Estimates, from a fitted model

For each compound: ML-estimated melting point [kelvin]; ML-estimated Debye temperature [kelvins]
La<sub>26</sub>In<sub>9</sub>Ru<sub>8</sub> | 1100 167
MoNBr<sub>3</sub> | 460 130
ScFe (No. 221) | 1500 393
YbSn<sub>2</sub> | 1200 205
Na<sub>2</sub>Ag<sub>4</sub>S<sub>3</sub> | 1100 205
Li3PrCl6 | 810 277
NiPbO<sub>2</sub> | 1500 248
OCl<sub>4</sub> (No. 15) | 200 149
NbPS<sub>3</sub> | 1100 267
Tl<sub>2</sub>SnPtSe<sub>4</sub> | 1000 147
MoI<sub>6</sub> | 510 106
Li0.12Ag0.88AlSe2 | 1200 212
SnPBr<sub>5</sub> | 440 128
ErPt<sub>3</sub>Si | 1900 252
Cs<sub>1.77</sub>Na<sub>0.23</sub> | 310 44.4
PdBr<sub>4</sub> | 420 130
PH<sub>5</sub> (No. 194) | 120 226
ScBr<sub>3</sub> (No. 148) | 1000 167
GdS1.007O0.0045Br0.0105 | 2600 266
SmTmO3 | 2500 403
Al<sub>2</sub>SnCl<sub>8</sub> (No. 14) | 410 162
BaDyTlBr<sub>3</sub>Cl<sub>3</sub> | 870 150
Cs4Ge | 580 83.0
SrYbAgGeO5 | 1800 349